# Output of a DFT surrogate for possibly hypothetical materials

ML-r2SCAN+rVV10 predicts that ScB2(10−11) covered by Tl(0001) (remark: this method failed a lab check) has an interfacial cleavage energy of 1.40 J/m2.
ML-r2SCAN+rVV10 predicts that Cu3Au(111) on BaSO4(001) (baryte structure) (remark: this method failed a lab check) has an interfacial cleavage energy of 0.45 J/m2.
ML-r2SCAN+rVV10 gives ThO2(110) covered by K(110) (remark: this method failed a lab check) an interfacial cleavage energy of 0.59 J/m2.
ML-r2SCAN+rVV10 predicts that NaTaO3(010) covered by Sn(100) (remark: this method failed a lab check) has an interfacial cleavage energy of 0.42 J/m2.